Output of a DFT surrogate for possibly hypothetical materials (not first-principles results):

Crystal, Symmetry, System, Functional, Remark, Result
MnGe53, F-43m, -, ML-r2SCANh, -, formation energy 0.03 eV/atom
monoclinic TiIn14Sb7Te9(210) surface, "Pm, no. 6", -, ML-r2SCAN+rVV10, -, surface energy per unit area 0.49 J m⁻²
LiAg2US4, P2/m, "interstitial S, in the growth that favours it most", ML-r2SCAN+rVV10 with HSE06 band edges, further charges may be stable, defect formation enthalpy with the Fermi energy at midgap 1.10 eV
amorphous Zr57Hf23La20 oxide, -, -, ML-DFT (r2SCAN), a learned potential made the glass, DC dielectric constant 23.2
"aluminum hafnium silicon oxide glass (Hf/(Al+Hf+Si) = 0.3, Si/(Al+Hf+Si) = 0.26)", -, -, ML-r2SCAN with HSE06's shift, a learned potential made the glass; this method failed a lab check, predicted E_g (Tauc) 6.00 eV
tetragonal LiCu2SbS4, "I-42m, no. 121", 300 K, ML-DFT (r2SCAN), -, isotopically pure lattice thermal conductivity 5.0 W m⁻¹ K⁻¹
"titanium magnesium silicon oxide glass (Mg/(Ti+Mg+Si) = 0.19, Si/(Ti+Mg+Si) = 0.12)", -, -, ML-DFT (r2SCAN), a learned potential made the glass, per-atom formation energy -2.89 eV/atom
trigonal MoTeS, "P-3m1, no. 164", -, ML-r2SCAN+rVV10, -, r2SCAN-BTE orientationally averaged lattice thermal conductivity at 300 K in the isotopically pure limit 31.5 W m⁻¹ K⁻¹
TiRe on an InP(110) substrate, -, -, ML-DFT (r2SCAN), -, interfacial energy σ 0.05 J m⁻²
GaAs, F-43m, "Ga migration by the vacancy mechanism, charge: 3, path: the easiest", ML-HSE06 on a learned potential's paths, -, migration barrier 1.89 eV
Zr3Ru4Bi, R-3m, (01-12) surface, ML-DFT (r2SCAN), -, electron work function 3.68 eV
La2Ni2Zn, Immm, -, ML-DFT (r2SCAN), -, formation energy -0.32 eV/atom
"a-SiO2/a-HfO2 interface with Al–Lu oxide interlayer (cation ratio 50:50, total cation dose 10.9×10¹⁴ cm⁻²)", -, -, ML-DFT (r2SCAN), a learned potential made the glass; this method failed a lab check; the HfO2 is largely crystalline, Vth change -0.091 V
cubic PtAuZn2, "Fm-3m, no. 225", -, ML-DFT (r2SCAN), -, predicted band gap E_g 0.00 eV
V on a GaN(000-1) substrate, -, -, ML-DFT (r2SCAN), -, interfacial energy σ -0.64 J m⁻²
RuZn3 on a β-Ga2O3(-201) substrate, -, -, ML-r2SCAN with HSE06 band edges, this method failed a lab check, electron Schottky barrier 0.49 eV
"Si1−xGex (x = 0.625)/AlAs heterostructure, coherently strained to (001)-oriented GaAs", -, -, ML-HSE06 + spin-orbit coupling, this method failed a lab check, CBO (AlAs − Si0.375Ge0.625) 0.09 eV
TaS2–single-layer ZrS3 interface, -, -, ML-r2SCAN+rVV10 with HSE06 band edges, this method failed a lab check, electron Schottky barrier 1.38 eV
orthorhombic Ba2NiGe2, "Pbcm, no. 57", -, ML-DFT (r2SCAN), -, formation energy -0.53 eV/atom
"BBaON glass (27.6 at.% B, 20 at.% Ba, 34 at.% O and 18.3 at.% N)", -, -, ML-r2SCAN+rVV10, a learned potential made the glass, E 41.6 GPa
cubic ZnSe(110) surface, "F-43m, no. 216", -, ML-DFT (r2SCAN), -, valence band maximum below the vacuum level 5.96 eV
AgInTeSe, Cc, Sn on In's site, ML-DD-RSH-CAM, further charges may be stable, E(0/-) - E_VBM 1.31 eV
Hf3Nb6B8, P-31m, (11-22) surface, ML-RPBE, -, RPBE-calculated nitrogen adsorption energy ΔE_N* -2.24 eV
monoclinic ZrAlF5, "C2, no. 5", -, ML-DFT (r2SCAN), -, CBM effective mass 4.1 m₀